Rough figures, taken from calculations and perturbed at random

diamond-cubic Ge (Fd-3m), V_Ge vacancy beside C replacing a Ge atom by approximate HSE06 → fixed-charge binding energy for C_Ge(0) + v_Ge(-2) → C_Ge–v_Ge(-2) 0.03 eV